{"compound": "monoclinic K2CrZr2S6", "space_group": "#12", "system": "S_Zr–Zr_S double antisite, charge: 0", "method": "ML-r2SCAN", "formation energy of a close antisite pair [eV]": 5.12}
{"compound": "monoclinic Mg4Pd2Ni3", "space_group": "#12", "method": "ML-r2SCAN", "formation enthalpy [eV per atom]": -0.29}